## Ce7Ni2O16 [Cmmm]
ML-r²SCAN+U results
highest phonon frequency ω_max: 668 1/cm

## InVBr2F [P4/mmm]
ML-r²SCAN+U results
highest phonon frequency ω_max: 450 1/cm

## Sr2SiO4 [I4/mmm]
ML-r2SCAN results
highest phonon frequency ω_max: 791 1/cm

## AgC3N2H6Pt [P-1]
ML-r²SCAN+rVV10 results
highest phonon frequency ω_max: 3273 1/cm

## Er2Mg4Mn3S10 [P1]
ML-r2SCAN results
highest phonon frequency ω_max: 368 1/cm

## CdTbV4 [F-43m]
ML-r2SCAN results
highest phonon frequency ω_max: 266 1/cm

## CrO3Tb [Pnma]
ML-r²SCAN+U results
highest phonon frequency ω_max: 715 1/cm

## Fe5La [P6/mmm]
ML-r2SCAN results
highest phonon frequency ω_max: 276 1/cm

## La4MgO7 [Pmn2_1]
ML-r2SCAN results
highest phonon frequency ω_max: 647 1/cm

## Mn3O8Sn [Cm]
ML-r²SCAN+U+rVV10 results
highest phonon frequency ω_max: 777 1/cm

## FHHfTe [R3m]
ML-r²SCAN+rVV10 results
highest phonon frequency ω_max: 1452 1/cm

## BaSr2CaSi2 [Pnma]
ML-r2SCAN results
highest phonon frequency ω_max: 255 1/cm

## C10H12CaN4S4 [P-1]
ML-r²SCAN+rVV10 results
highest phonon frequency ω_max: 3374 1/cm

## CsCuHfSSe2 [Cmcm]
ML-r2SCAN results
highest phonon frequency ω_max: 304 1/cm

## Ba2KS5Sb [I4_1cd]
ML-r²SCAN+rVV10 results
highest phonon frequency ω_max: 416 1/cm

## ordered Mg0.2Cd0.8Te [P3m1]
ML-r2SCAN results
highest phonon frequency ω_max: 266 1/cm

## Gd3In5O12 [R-3]
ML-r2SCAN results
highest phonon frequency ω_max: 638 1/cm

## B2Ba2CLa [I4/mmm]
ML-r2SCAN results
highest phonon frequency ω_max: 1253 1/cm

## Ag3IrPtCl7F3 [R-3m]
ML-r2SCAN results
highest phonon frequency ω_max: 482 1/cm

## RuSb [P6_3/mmc]
ML-r2SCAN results
highest phonon frequency ω_max: 233 1/cm

## AgMo2O8Sc [P2/c]
ML-r2SCAN results
highest phonon frequency ω_max: 920 1/cm

## Ni2V2O7 [C2/m]
ML-r²SCAN+U results
highest phonon frequency ω_max: 1020 1/cm

## Sb [R-3m]
ML-r²SCAN+rVV10 results
highest phonon frequency ω_max: 167 1/cm

## ordered PdGa0.5In0.5 [Fm-3m]
ML-r2SCAN results
highest phonon frequency ω_max: 186 1/cm